Estimates, from a fitted model

For each compound: ML-estimated lattice constant [ångströms]; ML-estimated enthalpy of formation ΔH_f [eV/atom]; ML-estimated coefficient of thermal expansion [10⁻⁶/K]; ML-estimated Debye temperature θ_D [K]; ML-estimated Young's modulus [GPa]
SmB2C2 (P4/mbm) 5.604 -0.51 9 599 250
V2GdK3O8 (P-3m1) 5.914 -2.72 20 329 61
La2Hf2O5Mo2 (I4/mmm) 4.957 -2.57 8 346 203
CrZnSe (P2_13) 4.537 -0.52 15 278 85
BiYSr2O6 (R-3) 6.73 -2.72 9 411 164
Rb3Zn4As3H12O19 (R3c) 11.32 -1.46 20 290 39.3
Cu2Tb3Sb3O14 (R-3m) 6.73 -2.35 7.8 429 178
Hf5Sn0.39Ga2.61 (P6_3/mcm) 8.32 -0.50 10 274 171
DyFe0.5Re1.5Si2 (I4/mmm) 6.43 -0.60 9 355 228
AlH12C3N (R3m) 10.40 -0.24 28 326 14.6
Ba0.66Eu0.34TiO3 (Pm-3m) 3.934 -3.45 10 487 233
Gd5Sb3H (P63/mcm) 8.00 -1.13 13 223 95
Eu2AsI (R-3m) 4.811 -1.69 20 180 48.7
OH5As2SnI3 (Pm-3m) 8.26 -0.37 26 142 15.4
CdLaSbO (P4/nmm) 4.293 -1.84 14 241 70
Co2TmB2 (I4/mmm) 3.518 -0.58 9 477 259
YTlPt (P-62m) 7.57 -0.85 14 190 91
Pd0.2Ir0.8 (Fm-3m) 4.069 0.04 7.2 381 417
Mg0.03Pt0.97 (Fm-3m) 4.925 -0.03 9 239 171
Zr4Nd (P4/mbm) 5.946 -0.04 8 233 76
Sn24Cu8MnLa3 (Pm-3m) 8.18 -0.24 17 230 88
Zr5.95Cr0.34Sc0.51Te2.2 (P-62m) 8.40 -0.66 10 272 137
Ba3Al0.03Fe0.97Ir2O8.5 (P6_3/mmc) 5.540 -2.08 11 307 125
MnSr3O3 (P6_3/m) 7.62 -2.60 14 343 102